# Predictions of a model fitted to DFT for real and hypothetical materials (not first-principles results)

Compound, Functional, Φ_Bn [eV]
Pt3Sn(111) on LiYF4(112) (scheelite structure), ML-r2SCAN+rVV10 with HSE06 band edges, 4.7
Co(0001) on MgF2(110) (rutile structure), ML-r2SCAN+rVV10 with HSE06 band edges, 3.1
Ni(111) coating on InTaO4(−111), ML-r2SCAN+rVV10 with HSE06 band edges, 2.1
Au(111) coating on Nb2O5(100), ML-r2SCAN+rVV10 with HSE06 band edges, 0.5
Rh(111) coating on CaSnO3(001), ML-r2SCAN+rVV10 with HSE06 band edges, 1.1
V(110) on In2O3(01−12) (corundum structure), ML-r2SCAN+rVV10 with HSE06 band edges, -0.7
Pb(111) coating on Sr-terminated SrZrO3(101), ML-r2SCAN+rVV10 with HSE06 band edges, 2.2
Mg(0001) on CaO(001) (rock salt structure), ML-r2SCAN+rVV10 with HSE06 band edges, 1.9
Os(0001) coating on LiYF4(101), ML-r2SCAN+rVV10 with HSE06 band edges, 4.5
Zn(0001) coating on CaO(001), ML-r2SCAN+rVV10 with HSE06 band edges, 2.6
NiAl(110) on LiAlO2(100) (γ-LiAlO2 structure), ML-r2SCAN+rVV10 with HSE06 band edges, 2.5
Pd(111) coating on MgF2(101), ML-r2SCAN+rVV10 with HSE06 band edges, 3.9